Estimates from a network trained on simulations (not calculations).

When melt-quenched amorphous In<sub>0.61</sub>Ge<sub>0.27</sub>Zn<sub>0.12</sub>O<sub>1.575</sub> is calculated with ML-r2SCAN with HSE06's shift (remark: a learned potential made the glass; this method failed a lab check), the real part of the refractive index at 633 nm is 2.019.